These calculated values have been blurred a little, so none is exact

- wurtzite BeO, migration of the titanium interstitial, +4 charge state: approximate r²SCAN (remark: In r2SCAN another form that isn't compact lies up to 0.1 eV below the one that the barrier counts from) migration energy barrier Em parallel to the (0 0 1) plane 1.97 eV
- hexagonal La2O3, migration of the ruthenium interstitial, +2 charge state: approximate r²SCAN (remark: If the spin changes on the way, to 2 unpaired electrons, the barrier in r2SCAN could be as low as 2.71 eV; If the spin changes on the way, to 2 unpaired electrons, the barrier in HSE06 could be as low as 2.69 eV) migration energy barrier Em parallel to the (0 0 1) plane 3.59 eV
- bixbyite Y2O3, migration of the iron interstitial, +3 charge state, unpaired electrons: 5: approximate HSE migration barrier for 3D diffusion 1.76 eV
- TaC (Fm-3m), Zn migration by the vacancy mechanism, rock-salt, on Ta's site, paired with a vacancy of Ta: approximate r²SCAN (remark: The lowest form has the vacancy as far from the guest as the definition allows, so they may repel, and be kept together only by the definition) migration barrier for 3D diffusion 4.65 eV
- ordered zinc-blende InGaAs2, migration of the carbon interstitial, neutral, unpaired electrons: 2: approximate r²SCAN (remark: The search reached its limit of time before it had tried every likely hop, so a lower path is likelier than usual; In r2SCAN, with 0 unpaired electrons, a form that isn't compact lies up to 0.2 eV below the one that the barrier counts from; In r2SCAN, at the highest saddle, a mostly filled level lies 0.22 eV above the host's conduction edge, so with that method's gap the defect may not hold this charge there; In HSE06 the form with 0 unpaired electrons is 0.08 eV lower, and its own barrier is 0.68 eV) migration energy barrier Em parallel to the (0 0 1) plane 0.85 eV
- YF3 (Pnma), Cr migration by the interstitial mechanism, orthorhombic, charge 0, unpaired electrons: 4: approximate HSE ΔEm ([0 1 0] direction) 0.65 eV
- zinc-blende ZnTe, migration of the tungsten interstitial, neutral, unpaired electrons: 4: approximate r²SCAN (remark: The search reached its limit of time before it had tried every likely hop, so a lower path is likelier than usual) migration barrier for 3D diffusion 1.27 eV
- TiN (Fm-3m), Pd migration by the vacancy mechanism, rock-salt, on Ti's site, paired with a vacancy of Ti: approximate r²SCAN migration barrier for 3D diffusion 2.92 eV